Compound  Symmetry  Case  Functional  Remark  Result
GaN covered by Sc₀.₉Mg₀.₁S₁.₄₅  -  -  ML-r2SCAN with hybrid band edges  a learned potential made the glass; this method failed a lab check  electron barrier height 1.00 eV
Al₃₁ZnSb₃₁Po  R3m  (01-12) facet  ML-DFT (PBEsol)  -  surface energy per unit area 0.66 J/m²
Na solute in Al at 750 K  -  -  ML-r2SCAN meta-GGA  -  grain boundary segregation free energy -0.77 eV
ZnBa2O5  Cmcm  (111) surface  ML-r2SCAN meta-GGA  -  surface energy per unit area 0.46 J/m²
melt-quenched amorphous (SnO₂)₀.₇₁₃(ZnO)₀.₂₂₃(Al₂O₃)₀.₀₆₄  -  -  ML-r2SCAN+rVV10  a learned potential made the glass  E 127 GPa
melt-quenched amorphous In₇Sb₁₇Te₇₆  -  -  ML-r2SCAN+rVV10  a learned potential made the glass  dens. 5.85 g cm⁻³
CsBH₄  P4₂/nmc  (110) facet  ML-r2SCAN meta-GGA  -  IP 6.65 eV
SrLa4Al5  P4/mmm  -  ML-r2SCAN meta-GGA  -  ħω_p 3.13 eV
GaWFe₂  Fm-3m  (110) facet  ML-r2SCAN meta-GGA  -  surface energy per unit area 2.23 J/m²
NbBiO₄  P2/c  -  ML-r2SCAN meta-GGA  -  static dielectric constant 59.5
PdAgMgY  P-1  -  ML-r2SCAN meta-GGA  -  ħω_p 4.20 eV
melt-quenched amorphous (Y₂O₃)₀.₂₈₂(MgO)₀.₄₆₂(TiO₂)₀.₂₅₆  -  -  an ML model of a learned potential  -  dens. 4.39 g cm⁻³
Ir(111) on a NiSi₂(110) (fluorite structure) substrate  -  -  ML-r2SCAN+rVV10  this method failed a lab check  reversible work per unit area to separate the interface into two free surfaces 4.36 J/m²
Y7Ti2BiSb4  P4/mmm  -  ML-r2SCAN, quasi-harmonic to first order  -  average linear CTE at room temperature (r2SCAN) 11.2 ppm/°C
CrSmS₃  Pnma  S-site H (H_{S})  ML-r2SCAN+rVV10 with HSE06 band edges  further charges may be stable; 4f levels left out  (0/+) donor level above the valence band 0.95 eV
Sn solute in W at 800 K  -  -  ML-r2SCAN meta-GGA  -  grain boundary segregation free energy -1.52 eV